These calculated values have been blurred a little, so none is exact

At the approximate HSE06 level, the 1NN complex of substitutional Mg on the Hf site with Lu at a site normally held by Hf in monoclinic HfO2 (remark: the host may rearrange around Lu_Hf–Mg_Hf(0)) shows a binding energy in the neutral charge state of 0.5 eV.

According to approximate HSE06, the first-neighbour pair formed by substitutional S on the O site and the V_Zn defect in wurtzite ZnO (remark: S_O–v_Zn can rearrange into a lower defect) has a distance of the 0/-2 level below the conduction band of 1.4 eV.

At the approximate HSE06 level, a C atom at an interstitial site in 4H-SiC (P63mc) shows a ε(+2/+1) above the valence band maximum of 0.49 eV.

At the approximate HSE06 level, N occupying one O site adjacent to a single Ga atom replacing Mg in periclase (MgO) shows a defect-pair binding energy for Ga_Mg(+1) + N_O(-1) → Ga_Mg–N_O(0) of 1 eV.